Output of a DFT surrogate for known or invented materials (not simulated directly)

Rh(001) on MgSiN2(010) (β-NaFeO2 structure); ML-r2SCAN+rVV10 (remark: this method failed a lab check); W_sep 2.5 J m⁻²
film of Cu(111) on Sn-terminated CaSnO₃(010) (orthorhombic perovskite type); ML-r2SCAN+rVV10 (remark: this method failed a lab check); W_sep 1.6 J m⁻²
film of Tl(0001) on WO₂(100) (tugarinovite type); ML-r2SCAN+rVV10 (remark: this method failed a lab check); W_sep 0.9 J m⁻²
TiN(001) on Pb-ended PbTiO3(100) (tetragonal perovskite structure); ML-r2SCAN+rVV10 (remark: this method failed a lab check); W_sep 0.8 J m⁻²
film of Ni(001) on V₂C(110) (ζ-Fe2N type); ML-r2SCAN+rVV10 (remark: this method failed a lab check); W_sep 4.6 J m⁻²
film of W(110) on ZrO₂(110) (polar orthorhombic hafnia structure); ML-r2SCAN+rVV10 (remark: this method failed a lab check); W_sep 2.1 J m⁻²
film of TiN(001) on LiCl(110) (rock salt type); ML-r2SCAN+rVV10 (remark: this method failed a lab check); W_sep 0.5 J m⁻²
film of K(110) on TiO₂(110) (rutile structure); ML-r2SCAN+rVV10 (remark: this method failed a lab check); W_sep 1.5 J m⁻²
film of V(110) on YAlO₃(100) (orthorhombic perovskite type); ML-r2SCAN+rVV10 (remark: this method failed a lab check); W_sep 2.3 J m⁻²
film of Hf(0001) on Sn-terminated Ti₂SnC(0001) (211 MAX type); ML-r2SCAN+rVV10 (remark: this method failed a lab check); W_sep 3.4 J m⁻²
film of CuAu(101) on ZrO₂(001) (baddeleyite structure); ML-r2SCAN+rVV10 (remark: this method failed a lab check); W_sep 1.0 J m⁻²
film of Ba(110) on TiN(110) (rock salt type); ML-r2SCAN+rVV10 (remark: this method failed a lab check); W_sep 2.1 J m⁻²